Gd4AgSe2Ir (P2/m, No. 10) was studied in ML-r2SCAN+rVV10, where its absorptive part of the interband relative permittivity at 1 eV equals 20.1.

PPd (Cmcm, No. 63) was studied in ML-r2SCAN, where its absorptive part of the interband relative permittivity at 1 eV equals 25.5.

IrHg4 (Im-3m, No. 229) was studied in ML-r2SCAN, where its absorptive part of the interband relative permittivity at 1 eV equals 12.2.

Within ML-r2SCAN, In18Fe5Cu3Ni10 (Cmmm, No. 65) is found to have an absorptive part of the interband relative permittivity at 1 eV of 31.0.

AgTeSe2 (Pmn2_1, No. 31) was studied in ML-r2SCAN+rVV10, where its absorptive part of the interband relative permittivity at 1 eV equals 6.3.

Within ML-r2SCAN, Ti5Al2Zn3Ru5Rh5 (Amm2, No. 38) is found to have an absorptive part of the interband relative permittivity at 1 eV of 24.9.

Within ML-r2SCAN, FeRh3B (Pm-3m, No. 221) is found to have an absorptive part of the interband relative permittivity at 1 eV of 41.7.

Within ML-r2SCAN, Mo4CoPd3 (I4/mmm) is found to have an absorptive part of the interband relative permittivity at 1 eV of 67.

Ni8Pd3As4 (Fm-3m, No. 225) was studied in ML-r2SCAN, where its absorptive part of the interband relative permittivity at 1 eV equals 34.5.

Y5NbRu6 (Immm, No. 71) was studied in ML-r2SCAN, where its absorptive part of the interband relative permittivity at 1 eV equals 14.6.

Within ML-r2SCAN, Cu3CdS4 (I-42m) is found to have an absorptive part of the interband relative permittivity at 1 eV of 6.0.

BaCo4Sb12 (Im-3, No. 204) was studied in ML-r2SCAN, where its absorptive part of the interband relative permittivity at 1 eV equals 12.6.

ZnCoGaAl (P4mm, No. 99) was studied in ML-r2SCAN, where its absorptive part of the interband relative permittivity at 1 eV equals 19.8.

Within ML-r2SCAN, Ho2Co2GaC (Immm, No. 71) is found to have an absorptive part of the interband relative permittivity at 1 eV of 28.6.

Within ML-r2SCAN, Ca2NiPd3Al4 (P-4m2, No. 115) is found to have an absorptive part of the interband relative permittivity at 1 eV of 34.8.

Within ML-r2SCAN, Co2ZnGe2 (Pmmn, No. 59) is found to have an absorptive part of the interband relative permittivity at 1 eV of 24.5.

Within ML-r2SCAN, Zr2TiFe2 (Immm) is found to have an absorptive part of the interband relative permittivity at 1 eV of 41.9.

Within ML-r2SCAN, La4YAl5Ag4Ir2 (R-3m, No. 166) is found to have an absorptive part of the interband relative permittivity at 1 eV of 32.8.

Mg5ScVZn6Au (Immm) was studied in ML-r2SCAN, where its absorptive part of the interband relative permittivity at 1 eV equals 52.9.

Within ML-r2SCAN, Zr8Ge2H3Ru3 (Pmmn, No. 59) is found to have an absorptive part of the interband relative permittivity at 1 eV of 36.1.

MgZr4Co5 (P4/mmm) was studied in ML-r2SCAN, where its absorptive part of the interband relative permittivity at 1 eV equals 20.7.

Within ML-r2SCAN, Ta3Pt2Si3 (Cmcm, No. 63) is found to have an absorptive part of the interband relative permittivity at 1 eV of 33.6.

MnAg3Al2 (P4/mmm, No. 123) was studied in ML-r2SCAN, where its absorptive part of the interband relative permittivity at 1 eV equals 26.6.

La3CO2 (Fddd, No. 70) was studied in ML-r2SCAN, where its absorptive part of the interband relative permittivity at 1 eV equals 2.11.

Within ML-r2SCAN, ScCu3Si2 (Immm, No. 71) is found to have an absorptive part of the interband relative permittivity at 1 eV of 26.6.

Within ML-r2SCAN, Ba2MgAl7 (P-4m2, No. 115) is found to have an absorptive part of the interband relative permittivity at 1 eV of 25.2.

S6Nb5Ir (Immm, No. 71) was studied in ML-r2SCAN, where its absorptive part of the interband relative permittivity at 1 eV equals 22.7.

Within ML-r2SCAN, In2MoRh3 (P4/mmm, No. 123) is found to have an absorptive part of the interband relative permittivity at 1 eV of 39.7.

Within ML-r2SCAN, Pd4Cu4Zn (I4/mmm) is found to have an absorptive part of the interband relative permittivity at 1 eV of 24.2.

Within ML-r2SCAN, Mg2CuSi (Amm2, No. 38) is found to have an absorptive part of the interband relative permittivity at 1 eV of 16.9.

Within ML-r2SCAN, Sc4PtZn4 (I4/mmm, No. 139) is found to have an absorptive part of the interband relative permittivity at 1 eV of 31.0.

Within ML-r2SCAN, Ca2Mn6SiP (P4/mbm, No. 127) is found to have an absorptive part of the interband relative permittivity at 1 eV of 25.5.